- Zn₂Y₂Se (Ama2, orthorhombic): ML-DFT-r2SCAN bulk elastic modulus 73 GPa
- Mo₄Ti₂Hf₅AsC₉ (P3m1, trigonal): ML-DFT-r2SCAN bulk elastic modulus 254 GPa
- hexagonal Y₃Ge₅ (P6̄2c, hexagonal): ML-DFT-r2SCAN bulk elastic modulus 79 GPa
- Sc₂YGe₆AsS₁₂ (P1̄, triclinic): ML-DFT-r2SCAN bulk elastic modulus 28.8 GPa
- Hg₃In₃Be₂Te₂As₃P₃ (P1̄, triclinic): ML-DFT-r2SCAN bulk elastic modulus 48.7 GPa
- Fe₆Cu₄Te₃Pd₂₉ (Pbam, orthorhombic): ML-DFT-r2SCAN bulk elastic modulus 164 GPa
- Ru₃Sn₅Fe₂Al₅ (Amm2, orthorhombic): ML-DFT-r2SCAN bulk elastic modulus 123 GPa
- ZnK₃Cl₅ (I4/mcm, tetragonal): ML-DFT-r2SCAN bulk elastic modulus 17.9 GPa